Compound; Space group; Method; Imaginary dielectric function ε_2 (interband only) at 2 eV
Zr₂Yb₃Cr; R-3m, rhombohedral; ML-DFT-r2SCAN; 19.6
Sr₂InAl₃; Cm, monoclinic; ML-DFT-r2SCAN; 31.7
LaMn₁₄Al₄Ni₂; P4₂/m, tetragonal; ML-DFT-r2SCAN; 20.4
TiMoN₂; P4/mmm, tetragonal; ML-DFT-r2SCAN; 11.4
Co₉Ni₂₁AgPIr; Imm2, orthorhombic; ML-DFT-r2SCAN; 24.2
Sr₃PdIn₃; C2/m, monoclinic; ML-DFT-r2SCAN; 11.4
NiPd₇; Fmmm, orthorhombic; ML-DFT-r2SCAN; 18.1
Ta₄SiSnRh₂; Pmm2, orthorhombic; ML-DFT-r2SCAN; 25.7
Sc₂PtGe₃; Fmmm, orthorhombic; ML-DFT-r2SCAN; 23.3
Ba₄Ga₄Al; P4₂/n, tetragonal; ML-DFT-r2SCAN; 18.1
Cr₃ZrSi₄; P4/nmm, tetragonal; ML-DFT-r2SCAN; 19.8
Sc₆SnSe₅; C2/m, monoclinic; ML-r²SCAN+rVV10; 7.8